- glassy germanium-silicon-tellurium-sulfur (32 at.% Ge, 8 at.% Si, 17 at.% Te and 43 at.% S): an ML model of a learned potential specific mass 3.5 g/cm3
- Te dissolved in Mo at 600 K: ML-DFT (r2SCAN) free energy of grain boundary segregation -1.4 eV
- LaMgGe (space group P63mc), neutral Ge vacancy, Ge-rich: ML-DFT (r2SCAN) formation energy 3.0 eV
- VSe2 (space group R3m), Se migration by the interstitial mechanism, path: the easiest: ML-r2SCAN+rVV10 on a learned potential's paths activation energy for migration 0.3 eV
- C7H5NSSe (space group P21/c, No. 14): ML-DFT (r2SCAN) ion-clamped dielectric constant 3.6
- Mg5ZnCu2B2S10 (space group P212121): ML-r2SCANh ε(0) 7
- Cs2RbCoH6 (space group Fm-3m, No. 225): ML-DFT (r2SCAN) conduction-band effective mass 0.9 m₀
- Rb4Cr3SbF16 (space group P1, No. 1): ML-DD-r2SCANH with spin-orbit coupling predicted band gap 6.5 eV
- Li3Ca2US6 (space group C2/m, No. 12), neutral missing S atom (V_S), S-rich: ML-r2SCAN+rVV10 formation energy 3.5 eV
- Sc4PdY2Mg (space group R-3m): ML-DFT (r2SCAN) shear modulus G 25 GPa
- Ge19H20O (space group Cmc21, No. 36), missing H atom (V_H): ML-DD-RSH-CAM (remark: further charges may be stable) (0/-1) acceptor level above the valence band 1.7 eV
- Ca2La5Nd5N12 (space group R-3m, No. 166): ML-DFT (PBEsol) (remark: 4f levels left out) predicted band gap 0.0 eV